To the reader: each result here is what a machine-learned model estimates the named functional would give, not a calculation or measurement. Some random noise has been added.

Question: For the Ag_i defect trapped by a cluster of three Bi substituted next to a vacancy in germanium, what is the interstitial binding energy (relative to the existing neutral cluster and a distant neutral interstitial, positive if bound) in ML-predicted HSE06? Answer: 1.32 eV.
Result for germanium containing one Co atom in an interstitial position attached to a vacancy with two Zn on neighbouring lattice sites, ML-predicted HSE06 level, interstitial detachment energy (cost of moving the added interstitial far from the cluster, all species neutral): 2.1 eV.
The ML-predicted HSE06 result for the incremental binding energy (separate cluster and interstitial minus the combined complex, all neutral) of one Ag atom in an interstitial position added to a vacancy decorated with one S on adjacent substitutional sites in Ge is 3.7 eV.
For the nearest-neighbour pair of one F atom in an interstitial position and substitutional Cu in Ge (Fd-3m) (remark: all defects neutral), ML-predicted HSE06 gives the pairwise binding energy as about 1.0 eV.
The pair binding energy (energy of the isolated neutral defects minus that of the neutral pair) for a complex of substitutional Hf on the Ge site and vanadium at an interstitial site at nearest-neighbour separation in germanium, according to ML-predicted HSE06, is 1.2 eV.
The ML-predicted HSE06 data give the trapping energy (energy released when the neutral cluster binds one more neutral interstitial) for the dopant-decorated vacancy N4V in germanium after capturing the Na_i defect as 3.1 eV.
